Note: every value here is a machine-learned estimate of the named method's result; none was calculated or measured. Some random noise has been added.

Question: For gallium on a host lattice site at the interface between Hf<sub>3</sub>Rh<sub>5</sub> (relaxed from COD 1523697) and germanium (001) (remark: an idealized interface), what is the segregation energy (final minus initial energy as the dopant leaves the semiconductor interior for the best interface site) in ML-DFT (r2SCAN)? Answer: -0.3 eV.
Next is sulfur on the Si sublattice at the buried interface of Sc<sub>0.6</sub>La<sub>0.4</sub>O<sub>1.5</sub>-covered silicon (001) (remark: an idealized interface; a learned potential made the glass), where ML-DFT (r2SCAN) puts the interfacial dopant segregation energy at about -1.32 eV.
[ML-DFT (r2SCAN)] The dopant segregation energy (positive if the dopant prefers the semiconductor interior to every interface site) for interstitial hafnium at the junction of copper (fcc) and silicon (111) (remark: an idealized interface) is -1.3 eV.
ML-DFT (r2SCAN) predicts the best-site segregation energy for an interface between barium and silicon (001) containing a single chromium interstitial (remark: an idealized interface) to be -1.2 eV.
The ML-DFT (r2SCAN) data give the dopant segregation energy for the aluminum-on-Si substitution at the buried interface of scandium-covered SiGe (110) (remark: an idealized interface) as -0.5 eV.
With the ML-DFT (r2SCAN) functional, the dopant segregation energy (positive if the dopant prefers the semiconductor interior to every interface site) for a substitutional sulfur atom at the interface of SiGe (001) with an overlayer of cobalt disilicide (remark: an idealized interface) works out to -2.0 eV.
For substitutional carbon at the buried interface of Rh<sub>2</sub>Sn-covered silicon (111) (remark: an idealized interface), the best-site segregation energy (interface minus semiconductor interior) expected from ML-DFT (r2SCAN) is -0.5 eV.
What does ML-DFT (r2SCAN) give for the segregation energy (dopant energy at the best interface site minus that inside the semiconductor) of the YPt<sub>2</sub>/silicon (001) heterointerface hosting the Ge_Si substitutional defect (remark: an idealized interface)? 0.00 eV.
With ML-DFT (r2SCAN), the interfacial segregation energy (energy at the preferred interface site, taking the semiconductor interior as zero) for the Pd<sub>5</sub>B<sub>2</sub>/silicon (111) interface with interstitial titanium (remark: an idealized interface) is -2.11 eV.
For a system consisting of chlorine at an interstitial site at the interface between Rh<sub>2</sub>Si (Co2Si type) and SiGe (001) (remark: an idealized interface), the ML-DFT (r2SCAN) best-site segregation energy (interface minus semiconductor interior) is about -2.6 eV.
As for ytterbium on silicon (110) with magnesium substituting for Si at the interface (remark: an idealized interface), the segregation energy per dopant atom with ML-DFT (r2SCAN) comes out at -2.9 eV.
Note on germanium on the Si sublattice located at the silicon (111)/yttrium monotelluride boundary (remark: an idealized interface): segregation energy per atom (most stable interface position minus a position inside the semiconductor) with ML-DFT (r2SCAN) is -0.19 eV.
Within ML-DFT (r2SCAN), the interface segregation energy (lowest-energy interface site minus semiconductor bulk site) for the In_Ge substitutional defect in the interfacial region of Ir<sub>2</sub>Si/germanium (001) (remark: an idealized interface) comes to about -1.1 eV.
The ML-DFT (r2SCAN) prediction for the interfacial dopant segregation energy of one scandium atom in an interstitial position placed at the vanadium disilicide (CrSi2 type)-on-germanium (111) interface (remark: an idealized interface) is -1.7 eV.
For the segregation energy per dopant atom for one indium atom in place of a host Si atom at the interface that silicon (001) forms with La<sub>0.8</sub>Si<sub>0.2</sub>O<sub>1.6</sub> (remark: an idealized interface; a learned potential made the glass), the ML-DFT (r2SCAN) value is about -0.12 eV.
The dopant segregation energy (positive if the dopant prefers the semiconductor interior to every interface site) for one hafnium atom in an interstitial position at the ScRu/silicon (111) interface (remark: an idealized interface), according to ML-DFT (r2SCAN), is -2.8 eV.
